Values estimated by a neural network for real and hypothetical materials (not calculations)

According to ML-DFT-r2SCAN, Sr2TiZrO6 (P21/c) has a static dielectric constant κ of 69.
According to ML-HSE06+SOC, an In0.1875Al0.375Ga0.4375P/In0.3125Al0.6875P heterostructure, pseudomorphic on GaAs0.9375Sb0.0625(001) (remark: this method failed a lab check) has a band offset CBM(second layer) − CBM(first layer) of -0.06 eV.
According to ML-DFT-r2SCAN, Lu3Re2NiN6 (Amm2) has an intraband plasma frequency of 1.90 eV.
According to ML-r2SCAN+D3, amorphous Ge42As7S51 (remark: a learned potential made the glass) has a form. energy of -0.18 eV/atom.
At the ML-evGW0 level, Mg2PN3 (Cmc21) shows an estimated electronic band gap of 6.17 eV.
According to ML-r2SCAN, quasi-harmonic to first order, Sc3Ga3WO12 (Pbcn) has an αV/3 at 300 K (r2SCAN) of 5.0 10⁻⁶/K.
At the ML-DFT-r2SCAN level, amorphous Sn41Se53As6 (remark: a learned potential made the glass) shows a static dielectric constant ε0 of 28.8.
At the ML-r2SCAN+rVV10 level, TaGe2(10-10) (P6_222) with a PtSe2(0001) (P-3m1) overlayer (remark: this method failed a lab check) shows a work per unit area to separate the interface into two free surfaces of 1.31 J/m².
According to ML-DFT-r2SCAN, the Tl impurity in Cu at T = 850 K has a free energy of grain boundary segregation of -0.72 eV.
According to ML-DFT-r2SCAN, ErIn2Cu2Rh (Imma) (remark: 4f levels left out) has an estimated electronic band gap of 0.00 eV.
According to ML-r2SCAN+rVV10, Ga4Sb3P (P-43m) has an average linear thermal expansion coefficient at 300 K of 6.5 10⁻⁶/K.
According to ML-r2SCAN+rVV10 with HSE06 band edges, a film of Ag(100) (Fm-3m) on Ag2SiS3(001) (P2_1/c) (remark: this method failed a lab check) has a ΦBn of 1.04 eV.
At the ML-DFT-r2SCAN level, a crystalline Zr3AuC4 gate on HfSiO4, with 4.5 interfacial O atoms per nm² (remark: a learned potential made the glass) shows a rigid work of separation of 1.97 J/m².
At the ML-DFT-r2SCAN level, Ba2YNi9 (R-3m) shows an intraband plasma frequency of 2.48 eV.
At the ML-HSE06+SOC level, a GaAs0.375Sb0.625/In0.1875Al0.125Ga0.6875Sb heterostructure, pseudomorphic on InAs(001) (remark: this method failed a lab check) shows a band offset VBM(first layer) − VBM(second layer) of -0.10 eV.
According to ML-r2SCAN+rVV10, monolayer GaTe on VTe2 has an unrelaxed W_sep of 0.24 J/m².